Estimates for ideal, clean interfaces

orthorhombic SrSn (010) with an orthorhombic TaB (010) overlayer by ML-predicted r2SCAN+rVV10 → work of separation 1.76 J/m²
rhombohedral Sb2TeSe2 (0001) with a cubic TmAu (111) overlayer by ML-predicted r2SCAN+rVV10 (remark: this method failed a lab check: work of separation) → work of separation 1.84 J/m²
cubic KZnF3 (110) with an orthorhombic SrZrO3 (001) overlayer by ML-predicted r2SCAN+rVV10 → work of separation 2.25 J/m²
cubic ThN (111) with a cubic NdMg2 (111) overlayer by ML-predicted r2SCAN+rVV10 → work of separation 2.37 J/m²